Learned estimates of DFT results for known or invented materials.

* ZnPd2Al (Pmmn, no. 59): ML-r2SCAN bulk modulus B 160 GPa
* N6VPd (I4/mmm, no. 139): ML-r2SCAN bulk modulus B 72 GPa
* KB3S5 (C2): ML-r2SCAN bulk modulus B 20 GPa
* Ni5In (C2/m): ML-r2SCAN bulk modulus B 179 GPa
* Mg3In12Ga3Sn4 (C2, no. 5): ML-r2SCAN bulk modulus B 45 GPa
* Sr3Ge4Zn4 (Immm, no. 71): ML-r2SCAN bulk modulus B 57 GPa
* MgCeCuGe (R3m, no. 160): ML-r2SCAN+rVV10 bulk modulus B 61 GPa
* TbNb2Ga9Pd7 (P3m1, no. 156): ML-r2SCAN bulk modulus B 138 GPa
* Fe2TaMn (P4/mmm, no. 123): ML-r2SCAN bulk modulus B 206 GPa
* PdNi3Zn2 (P-3m1): ML-r2SCAN bulk modulus B 177 GPa
* ScZrTc3Ru (I4/mmm, no. 139): ML-r2SCAN bulk modulus B 204 GPa
* Rb3Be2PaO6 (Pmn2_1, no. 31): ML-r2SCAN bulk modulus B 61 GPa
* AgCoSc4Se8 (F-43m, no. 216): ML-r2SCAN bulk modulus B 67 GPa
* C14H12O6S3 (C2/c, no. 15): ML-r2SCAN+rVV10 bulk modulus B 13 GPa
* Sr6RuGa2 (Pmm2): ML-r2SCAN bulk modulus B 23 GPa
* OsZn3 (Pnma, no. 62): ML-r2SCAN bulk modulus B 158 GPa